Estimates, from a fitted model

ML-estimated Debye temperature [K]
Pt3Rb2Se4 | 120
MoTa5 | 280
Dy2Si5W3 | 380
Al3Ba2EuO8 | 390
Co0.77Li0.23 | 400
HfScZr | 250
KPrS4Sn | 210
LuOPt4 | 250